Estimates, from a fitted model

# ML-estimated thermal conductivity [W/(m K)]; ML-estimated melting temperature [K]
InP3Rb6: 0.74 955
Sm3AsO7: 1.68 2020
InGa2As3: 9.0 1259
LiY0.14Lu0.86F4: 3.92 1132
K0.1Li0.9PH4NO3F: 0.98 643
CdSn0.7Ge0.3As2: 3.67 946
NdYbO3: 3.22 2591
Ru4B: 19.8 1948
PPdSb: 6.8 1132
TaIn3O7: 2.61 2015
NiTe3: 17.4 948
Sr4BiSbO8: 1.21 1839
Fe0.99Ru0.01P: 9.0 1559
Nb0.9Rh0.1: 28.1 2111
orthorhombic Li5CeO4 (Pbca): 3.93 1534
K2LiBa3F9: 1.82 1239
FeZrSb: 9.2 1739
K3Ba4Te2F19: 0.83 982
AlSF: 6.3 1309
CaBiGaAl2O7: 2.07 1670
Cs3Bi2H6Br3: 0.79 512
As3O2: 3.05 714
MgZrO3: 7.3 2349
HfOSe: 4.17 2099